formula	symmetry	system	method	remark	ionization potential (IP) [eV]
BaSnGe	#62	(101) surface plane, from the bulk band edges	ML-DFT-HSE06	-	3.15
Y3LaO7	#2	(032) surface plane, from the bulk band edges	ML-DFT-HSE06	-	6.40
Bi2MgO6	P42/mnm	(100) surface, from the bulk band edges	ML-DFT-HSE06	-	8.91
mercury(II) molybdate (HgMoO4)	#15	(111) surface plane, from the bulk band edges	ML-DFT-r2SCAN	-	7.66
KBSe3	#9	(010) surface plane, from the bulk band edges	ML-r2SCAN+rVV10	-	4.67
GeTaO4	#42	(111) surface plane, from the bulk band edges	ML-DFT-HSE06	-	7.19
Y2ZrF6	#12	(001) surface plane, from the bulk band edges	ML-DFT-HSE06	-	3.76
copper(II) sulfate (CuSO4)	#15	(021) surface plane, from the bulk band edges	ML-DFT-HSE06	-	9.22
Ba2CaGa6Te12	#1	(13-1) surface plane, from the bulk band edges	ML-r2SCAN+rVV10	-	5.36
H22C14Br3Cl3O2	#15	(20-1) surface plane, from the bulk band edges	ML-DFT-HSE06	-	6.42
RaMoO4	I41/a	(101) surface, from the bulk band edges	ML-DFT-HSE06	-	6.67
Sr2WO4S	#2	(10-1) surface plane, from the bulk band edges	ML-DFT-HSE06	-	5.39
BaCaSiS4	#11	(11-1) surface plane, from the bulk band edges	ML-r2SCAN+rVV10	-	4.94
C31H24N9O	P1	(-212) surface, from the bulk band edges	ML-r2SCAN+U	-	5.35
magnesium cyanamide (MgCN2)	#62	(100) surface plane, from the bulk band edges	ML-DFT-HSE06	-	6.44
Y2O3	P-3m1	(0001) surface, from the bulk band edges	ML-DFT-HSE06	-	7.15
Nd4Y2Be6Ge3O21	P-1	(100) surface, from the bulk band edges	ML-DFT-HSE06	4f levels left out	7.35
SbBO3	#167	(01-12) surface plane, from the bulk band edges	ML-r2SCAN+U	-	6.00
Ca2OCl2	C2/c	(100) surface, from the bulk band edges	ML-DFT-HSE06	-	6.95
TlBiHf2(BO3)4	#2	(001) surface plane, from the bulk band edges	ML-DFT-HSE06	-	6.47
Ba2RhF8	#12	(31-1) surface plane, from the bulk band edges	ML-DFT-r2SCAN	-	7.04
YCuO3	#62	(100) surface plane, from the bulk band edges	ML-DFT-HSE06	-	7.08
NaCoTiO4	#11	(012) surface plane, from the bulk band edges	ML-r2SCAN+rVV10	-	5.82
Ba2Sb2O2S3	#12	(31-1) surface plane, from the bulk band edges	ML-r2SCAN+rVV10	-	4.15
TlCrAgF6	C2/c	(110) surface, from the bulk band edges	ML-DFT-HSE06	-	6.93
MgSc2O4	Fd-3m	(111) surface, from the bulk band edges	ML-DFT-r2SCAN	-	4.35
InTl2SiS4	C2221	(130) surface, from the bulk band edges	ML-DFT-HSE06	-	5.47
C5H6N3LiO7	#11	(101) surface plane, from the bulk band edges	ML-r2SCAN+rVV10	-	6.87
Sm(CH2SO3)3·H2O	#2	(100) surface plane, from the bulk band edges	ML-DFT-HSE06	4f levels left out	7.80
YCo4Au3O12	#204	(301) surface plane, from the bulk band edges	ML-DFT-HSE06	-	7.36
SrVO3Cl	#62	(101) surface plane, from the bulk band edges	ML-DFT-HSE06	-	8.49
Ca11Si4O19	#8	(100) surface plane, from the bulk band edges	ML-DFT-r2SCAN	-	4.90